Estimates, from a fitted model

For each compound: ML-estimated forbidden gap [eV]; ML-estimated electronic permittivity
Rb3Sb0.21Bi1.79Br9: 2.48 4.2
KMnFeO4: 1.45 4.3
monoclinic Mn(SiP)3 (P21): 1.24 13
Ag2ZnSe2O8: 3.04 3.4
LuRbTe2: 2.49 5.9
Y0.99Eu0.01PO4: 8.57 3.0
Si3Sb4O12: 4.69 3.6
AgBa4CuO4(CO3)2: 2.08 4.0
HN3O17Sb8: 3.09 4.0
Sm2Ba0.9Sr0.1Al2O7: 5.44 4.0
Rb2Ba2CuH4O6: 2.62 3.1
K3TlS2: 2.23 3.9
Ba3Se3ClO8: 4.49 3.3
P21/c Cs3FeC6N6: 4.08 2.7
RbHgAsSe3: 1.83 6.4
rubidium hexabromoplatinate: 1.81 3.9